Estimates, from a fitted model

# ML-estimated energy gap [eV]; ML-estimated polycrystalline bulk modulus [GPa]
Sr$_{5}$MgInP$_{5}$ = 1.71 48
CsPGeO$_{4}$ = 5.62 33
CuBiGeTe$_{4}$ = 0.24 31
As$_{2}$BeSi (space group I$\bar{4}$2d, tetragonal) = 1.71 90
TiW$_{0.9}$P$_{0.1}$S$_{4}$ = 0.89 52
H$_{15}$RhN$_{5}$I$_{3}$ = 2.29 15
GeAs$_{2}$H$_{16}$C$_{6}$I$_{2}$ = 3.28 9
Cs$_{2}$PbF$_{6}$ (space group Fm$\bar{3}$m, cubic) = 5.37 15
CsIn0.95Al0.05S2 = 3.34 24
LiH$_{2}$(BrO$_{3}$)$_{3}$ (space group P1, triclinic) = 5.21 22
Ge0.5Sn0.5Sb4Te7 = 0.36 34
Fe$_{1.95}$Co$_{0.05}$B$_{2}$O$_{5}$ = 3.56 120
Cs2AgCr0.1Sb0.9Br6 = 2.04 22
SrRbPS$_{4}$ = 3.89 23
Ag$_{2}$Cd$_{2}$S$_{3}$ = 1.62 57
Pb$_{0.68}$Sn$_{0.32}$Se (space group Fm$\bar{3}$m, cubic) = 0.07 51
Y$_{3}$CuGe$_{0.25}$Si$_{0.75}$Se$_{7}$ = 2.00 64
LuSm$_{2}$S$_{4}$ = 1.82 80
Sn$_{0.77}$Al$_{0.23}$O$_{2}$ = 4.19 220
ZnNi$_{2}$O$_{4}$ = 1.00 190
Pr2WS5 = 1.03 80
Cu2GeSe2.43O0.57 = 1.17 60
BaBi$_{0.2}$Sb$_{0.8}$Te$_{3}$ = 0.46 31
EuFe3Ir3I17 = 1.76 16
NaBiS$_{1.85}$Se$_{0.15}$ = 0.99 39
Cs2KScBr6 = 4.23 15
Na$_{0.08}$Li$_{0.92}$InSe$_{2}$ = 2.66 34
AgNbS3Tl (space group Cmcm) = 1.31 41
KMg0.95Cd0.05P3O9 = 7.51 58
Zn$_{0.93}$Sr$_{0.07}$Te = 2.22 47
Cd6SnAs4Br6 = 1.97 31
Dy$_{1.6}$Er$_{0.4}$FeCoO$_{6}$ (space group Pnma, orthorhombic) = 1.56 180